ML estimates for possibly hypothetical materials.

compound & theory & remark & n-type barrier height [eV] \\
\hline
monolayer BiOCl/Cd(0001) interface & ML-r2SCAN+rVV10 with HSE06 band edges & this method failed a lab check & -0.36 \\
monolayer PtS$_{2}$/Ti(0001) interface & ML-r2SCAN+rVV10 with HSE06 band edges & this method failed a lab check & 1.95 \\
monolayer PdS$_{2}$/graphite interface & ML-r2SCAN+rVV10 with HSE06 band edges & this method failed a lab check & 0.65 \\
monolayer BiOBr/1T-TaSe$_{2}$ interface & ML-r2SCAN+rVV10 with HSE06 band edges & this method failed a lab check & 0.17 \\
monolayer MoS$_{2}$/IrO$_{2}$(110) interface & ML-r2SCAN+rVV10 with HSE06 band edges & this method failed a lab check & 1.25 \\
monolayer MoSe$_{2}$/Hf(0001) interface & ML-r2SCAN+rVV10 with HSE06 band edges & this method failed a lab check & 0.76 \\
monolayer BiOI/AuIn$_{2}$(111) interface & ML-r2SCAN+rVV10 with HSE06 band edges & this method failed a lab check & -0.44 \\
monolayer SnO/VN(100) interface & ML-r2SCAN+rVV10 with HSE06 band edges & this method failed a lab check & 1.45 \\